| formula | space group | theory | remark | result |
|---|---|---|---|---|
| LaSc2Ag | #123 | ML-LDA | - | compression modulus 60 GPa |
| HfCo2 on top of Si(100) | - | ML-r2SCAN with HSE06 band edges | this method failed a lab check | n-type Schottky barrier height 0.42 eV |